Surrogate-model predictions

* 3C-silicon carbide (space group F-43m), C-vacancy-assisted migration of C-site Bi, q=-1: ML-predicted r2SCAN migration barrier 5.54 eV
* orthorhombic disilicon dinitride oxide (space group Cmc21), Sn hopping between interstitial positions, q=+2: ML-predicted r2SCAN migration barrier 1.09 eV